Calculated results with some random noise added

formula; case; theory; remark; result
monoclinic zirconium dioxide; complex of a F-for-O substitution and a Zr vacancy; approximate hybrid DFT (HSE06); "the host may rearrange around F_O–v_Zr(+1); F_O–v_Zr can rearrange into a lower defect; the host may rearrange around v_Zr(0); v_Zr can rearrange into a lower defect"; Eb ((F_O-V_Zr)[1+] from F_O[1+] + V_Zr[0], positive means attraction) 0.93 eV
ZB gallium arsenide; complex of an As-on-Ga antisite and a Ga-on-As antisite; approximate hybrid DFT (HSE06); -; (0/2-) level relative to the valence band maximum 1.11 eV